We used a machine-learned model to estimate what the named method would give for every value below; these are not calculations or measurements. Some random noise has been added.

The ML-predicted HSE06 value of the binding energy (cost of moving the two defects far apart, all species neutral) for S at an interstitial site in the first coordination shell of Co substituting for Si in SiGe, ordered as zinc blende (the real alloy is random) is 1.25 eV.
The short answer is that the ML-predicted HSE06 defect-defect binding energy for SiGe, ordered as zinc blende (the real alloy is random) containing an interstitial C atom and one Pt atom in place of a host Ge atom as nearest neighbours (remark: all defects neutral) is 1.34 eV.
The vacancy-dopant cluster binding energy (amount by which the neutral cluster lies below all its isolated neutral parts) obtained with ML-predicted HSE06 for a vacant site bordered by one Al and two Sn in substitutional positions in Ge is 1.9 eV.
For the sequential binding energy (energy with which the preformed neutral cluster holds one further neutral interstitial) of the P4V cluster in silicon after capturing a single W interstitial, ML-predicted HSE06 yields about 1.69 eV.
Result for a defect pair in germanium with one F atom in an interstitial position next to substitutional Y, ML-predicted HSE06 level, defect binding energy (pair and separate parts all uncharged, positive means bound): about 2.1 eV.
For the binding energy of the added interstitial of a single Zn interstitial held at a vacancy with three Te on neighbouring lattice sites in Si (remark: all defects neutral), ML-predicted HSE06 yields 2.20 eV.
Note that the ML-predicted HSE06 defect-pair binding energy (all species neutral, positive for attraction) for a complex of the W interstitial and a vacant lattice site at nearest-neighbour separation in Ge is 2.6 eV.
Entry for Mg at a site normally held by Si immediately neighbouring Se at a site normally held by Ge in SiGe (remark: all defects neutral): ML-predicted HSE06 pairwise binding energy = 2.52 eV.
The entry for one P atom in place of a host Ge atom and a substitutional Sr atom side by side in germanium records the ML-predicted HSE06 binding energy (energy released when two neutral defects form a neutral pair) as about 1.9 eV.
Our ML-predicted HSE06 estimate of the full dissociation energy (cost of separating the cluster into a vacancy and individual dopants, all neutral) for a single ZnPV defect in Ge (Fd-3m) is about 2.8 eV.
Density functional theory with ML-predicted HSE06 puts the pairwise binding energy for one P atom in place of a host Ge atom directly beside S occupying one Ge site in SiGe, ordered as zinc blende (the real alloy is random) (remark: all defects neutral) at 0.6 eV.
The association energy (energy released on pairing, with all species neutral) for the Mn interstitial with Nb occupying one Si site as its nearest neighbour in SiGe, ordered as zinc blende (the real alloy is random), according to ML-predicted HSE06, is about 1.4 eV.
The ML-predicted HSE06 result for the defect-defect binding energy of the Pt_i defect directly beside Be substituting for Ge in SiGe, ordered as zinc blende (the real alloy is random) (remark: all defects neutral) is 1.9 eV.
Result for Mn on the Ge sublattice and Mo on a host lattice site side by side in germanium (remark: all defects neutral), ML-predicted HSE06 level, defect-defect binding energy: 1.9 eV.
For a system consisting of a single Zr interstitial immediately neighbouring Cl at an interstitial site in Si (Fd-3m), the ML-predicted HSE06 binding energy (cost of moving the two defects far apart, all species neutral) is about 0.71 eV.
According to ML-predicted HSE06, the interstitial detachment energy (cost of moving the added interstitial far from the cluster, all species neutral) for one W atom in an interstitial position added to a complex of one vacancy and four In on adjoining lattice sites in silicon equals 1.5 eV.
The value we adopt for the ML-predicted HSE06 defect-defect binding energy of SiGe, ordered as zinc blende (the real alloy is random) containing substitutional Au on the Si site and substitutional Ru on the Ge site as nearest neighbours (remark: all defects neutral) is about 0.4 eV.
Question: For an extra Al atom between lattice sites held at the Bi4V complex in silicon (remark: all defects neutral), what is the incremental interstitial binding energy in ML-predicted HSE06? Answer: 0.9 eV.
